Rough figures, taken from calculations and perturbed at random

Q: What does approximate HSE06 give for F in place of one O atom paired with substitutional N on the O sublattice in ferroelectric orthorhombic HfO2 (remark: F_O–N_O(+5) may not be converged)?
A: The binding energy (positive if they attract) (F_O(+1) + N_O(+4) → F_O–N_O(+5)) is -0.4 eV.

Q: What does approximate HSE06 give for F at an interstitial site and Ge on the Si sublattice on neighbouring sites in 4H-SiC?
A: The energy lowering upon pairing, Ge_Si(0) + F_i(+1) → Ge_Si–F_i(+1) is -0.1 eV.